| crystal | symmetry | functional | shear modulus [GPa] |
|---|---|---|---|
| MgZrRh2 | P6_3/mmc | ML-r2SCAN | 41.3 |
| Zr6CS8O33F9 | P1 | ML-r2SCAN | 16.1 |
| Zr2Cu2Be15 | R-3m | ML-r2SCAN | 131 |
| La4H6Mn2O6 | P2_1/c | ML-r2SCAN+U+rVV10 | 50 |
| Co2VIn | P4/mmm | ML-r2SCAN | 82 |
| BaTaSbS6 | P312 | ML-r2SCAN+rVV10 | 15.4 |
| K2Eu3Ga3Ge2O14 | P1 | ML-r2SCAN | 40.3 |
| Cu6Pd2Pt3Rh | P1 | ML-r2SCAN | 59 |
| V2Zr4Co6Si | R-3m | ML-r2SCAN | 83 |
| Hf4CP2N | P-3m1 | ML-r2SCAN | 130 |
| La2TaMn | Fm-3m | ML-r2SCAN+rVV10 | 22.6 |
| Na3LiIn2B2S8 | R3 | ML-r2SCAN+rVV10 | 9.6 |